Machine-learning estimates, not calculations

Pm-3n Mo3Ga(110) on P6/mmm MgB2(10-11) was studied in ML-r2SCAN+rVV10, where its work of separation W_sep equals 4.04 J/m2. Within ML-r2SCAN+rVV10, monoclinic Cu2SiSe3(010) deposited on orthorhombic La3TaO7(001) is found to have a work of separation W_sep of 1.37 J/m2.